Within ML-hybrid DFT (HSE06), Ni₆YAl(BO₃)₆ (space group R3̄, No. 148) is found to have an estimated least direct gap of 5.44 eV.